Estimates from a network trained on simulations:

[ML-DFT-r2SCAN] Zr2PdBa(1 1 0) surface in Cmcm: E_vac − EF = 2.27 eV
[ML-r2SCAN+rVV10] InMgSeI in R3m, temperature: 300: lattice contribution to the thermal conductivity at room temperature (directional average, single isotope per element, r2SCAN + BTE) = 1.05 W/(m K)